Calculated results with some random noise added

Sn interstitial migration in hafnium oxide (HfO<sub>2</sub>) (Pca2<sub>1</sub>, #29) (polar orthorhombic, q=+4) was studied in approximate DFT-HSE06 (remark: r2SCAN's barrier changed by +0.41 eV from the smaller supercell to the larger, so it may not be converged in the cell's size), where its migration barrier (along [0 0 1]) equals 1.85 eV.